Machine-learning estimates, not calculations

At the surrogate r²SCAN+rVV10 level, the niobium(110)/tetraindium tritelluride (010) interface (remark: this method failed a lab check: work of separation) shows an ideal work of separation (W<sub>sep</sub>) of 1.18 J/m2.